The ML-estimated Debye temperature θ_D of BiMnS is usually quoted as 209 K. The ML-estimated specific electrical resistance of ScGeS is usually quoted as 25 μΩ-cm. The ML-estimated elastic constant C33 of RhCoCaO4 is usually quoted as 315 GPa. The ML-estimated enthalpy of formation of C4PTe2 is usually quoted as 0.69 eV/atom. The ML-estimated rigidity modulus of Ti6NiGeC4 is usually quoted as 118 GPa. The ML-estimated energy gap of EuCd2Sb1.7As0.3 is usually quoted as 0.67 eV.